Task: estimate the ML-DFT (r2SCAN) result for CaB2O4 [P21/m] (at 300 K).
Answer: isotopically pure lattice thermal conductivity 12.6 W/(m K)

Task: estimate the ML-DFT (r2SCAN) result for CdGaPTe [Fmmm, #69].
Answer: mean lattice thermal conductivity with one isotope of each element at 300 K by the Boltzmann equation in r2SCAN 4.1 W/(m K)

Q: What does ML-DFT (r2SCAN) give for CaYAl3O7 [Cmm2] (at 300 K)?
A: The isotopically pure lattice thermal conductivity is 2.32 W/(m K).

Q: What does ML-DFT (r2SCAN) give for Zn2(TeO3)Br2 [Pnma, #62] (at 300 K)?
A: The isotopically pure lattice thermal conductivity is 0.89 W/(m K).

Task: estimate the ML-r2SCAN+rVV10 result for PH24C30NClO3 [P-1, #2] (at 300 K).
Answer: isotopically pure lattice thermal conductivity 2.37 W/(m K)

Task: estimate the ML-r2SCAN+rVV10 result for Cu2ZnTiTe4 [I-42m, #121].
Answer: mean lattice thermal conductivity with one isotope of each element at 300 K by the Boltzmann equation in r2SCAN 5.1 W/(m K)

Q: What does ML-r2SCAN+U give for MgV3O7 [Pnma] (at 300 K)?
A: The isotopically pure lattice thermal conductivity is 3.05 W/(m K).

Q: What does ML-r2SCAN+rVV10 give for NaGaSnP2 [R3m, #160] (temperature: 300)?
A: The mean lattice thermal conductivity with one isotope of each element at 300 K by the Boltzmann equation in r2SCAN is 5.8 W/(m K).

Q: What does ML-DFT (r2SCAN) give for Al2Zn2CdCuAuS7 [P-1, #2]?
A: The mean lattice thermal conductivity with one isotope of each element at 300 K by the Boltzmann equation in r2SCAN is 1.41 W/(m K).

Task: estimate the ML-r2SCAN+rVV10 result for Ca4ZnTe5 [R-3m, #166] (at 300 K).
Answer: isotopically pure lattice thermal conductivity 1.34 W/(m K)

Task: estimate the ML-r2SCAN+U result for Fr2Tl3F5 [C2/m, #12] (at 300 K).
Answer: isotopically pure lattice thermal conductivity 0.53 W/(m K)

Q: What does ML-DFT (r2SCAN) give for Ca4Bi2O9 [I23, #197] (at 300 K)?
A: The isotopically pure lattice thermal conductivity is 3.16 W/(m K).

Q: What does ML-DFT (r2SCAN) give for Na3CuF8 [R-3m] (at 300 K)?
A: The isotopically pure lattice thermal conductivity is 1.64 W/(m K).

Q: What does ML-DFT (r2SCAN) give for AgTaMo2S6 [Cmc21] (temperature: 300)?
A: The mean lattice thermal conductivity with one isotope of each element at 300 K by the Boltzmann equation in r2SCAN is 5.9 W/(m K).

Task: estimate the ML-DFT (r2SCAN) result for Cs2ZrTe3 [P2_1/c, #14].
Answer: mean lattice thermal conductivity with one isotope of each element at 300 K by the Boltzmann equation in r2SCAN 0.300 W/(m K)

Q: What does ML-DFT (r2SCAN) give for La2Ag4B4S9O2 [P1]?
A: The mean lattice thermal conductivity with one isotope of each element at 300 K by the Boltzmann equation in r2SCAN is 0.55 W/(m K).

Task: estimate the ML-DFT (r2SCAN) result for KLiInF5 [C2/c, #15] (at 300 K).
Answer: isotopically pure lattice thermal conductivity 1.36 W/(m K)

Task: estimate the ML-DFT (r2SCAN) result for SrZnWSO8 [Pmmm, #47] (at 300 K).
Answer: isotopically pure lattice thermal conductivity 1.45 W/(m K)

Task: estimate the ML-DFT (r2SCAN) result for Rb6Mn2VGe2PtS12 [P2_1, #4] (temperature: 300).
Answer: mean lattice thermal conductivity with one isotope of each element at 300 K by the Boltzmann equation in r2SCAN 0.43 W/(m K)

Q: What does ML-r2SCAN+rVV10 give for NaCdAlP2 [P2/m, #10] (temperature: 300)?
A: The mean lattice thermal conductivity with one isotope of each element at 300 K by the Boltzmann equation in r2SCAN is 2.47 W/(m K).

Q: What does ML-DFT (r2SCAN) give for Sr2HfOF6 [Cc] (at 300 K)?
A: The isotopically pure lattice thermal conductivity is 1.38 W/(m K).

Task: estimate the ML-DFT (r2SCAN) result for BaSrGaF7 [P21/c] (at 300 K).
Answer: isotopically pure lattice thermal conductivity 1.05 W/(m K)

Task: estimate the ML-DFT (r2SCAN) result for MgZrN2 [R-3m, #166] (temperature: 300).
Answer: mean lattice thermal conductivity with one isotope of each element at 300 K by the Boltzmann equation in r2SCAN 16.0 W/(m K)

Task: estimate the ML-DFT (r2SCAN) result for NaTaOCl4 [C2] (temperature: 300).
Answer: mean lattice thermal conductivity with one isotope of each element at 300 K by the Boltzmann equation in r2SCAN 1.23 W/(m K)

Task: estimate the ML-DFT (r2SCAN) result for Cd2SiAg4CS8 [P-6, #174].
Answer: mean lattice thermal conductivity with one isotope of each element at 300 K by the Boltzmann equation in r2SCAN 0.50 W/(m K)

Q: What does ML-r2SCAN+rVV10 give for Li2PbSe3 [Cc, #9]?
A: The mean lattice thermal conductivity with one isotope of each element at 300 K by the Boltzmann equation in r2SCAN is 2.00 W/(m K).

Q: What does ML-DFT (r2SCAN) give for PtIr2RuP4O4 [P1] (temperature: 300)?
A: The mean lattice thermal conductivity with one isotope of each element at 300 K by the Boltzmann equation in r2SCAN is 26.8 W/(m K).

Task: estimate the ML-DFT (r2SCAN) result for Ba4CaY2Pd2S6 [C2, #5] (at 300 K).
Answer: isotopically pure lattice thermal conductivity 2.16 W/(m K)

Q: What does ML-DFT (r2SCAN) give for LaAgMgS3 [P2_1/m, #11] (at 300 K)?
A: The isotopically pure lattice thermal conductivity is 1.29 W/(m K).

Q: What does ML-DFT (r2SCAN) give for Mg(HSO3)2 [P2_1/c, #14] (at 300 K)?
A: The isotopically pure lattice thermal conductivity is 2.66 W/(m K).

Q: What does ML-DFT (r2SCAN) give for BiSc2SbO8 [Cmmm, #65]?
A: The mean lattice thermal conductivity with one isotope of each element at 300 K by the Boltzmann equation in r2SCAN is 20.6 W/(m K).

Q: What does ML-DFT (r2SCAN) give for Gd3LuGe4O14 [R-3m, #166]?
A: The mean lattice thermal conductivity with one isotope of each element at 300 K by the Boltzmann equation in r2SCAN is 3.8 W/(m K).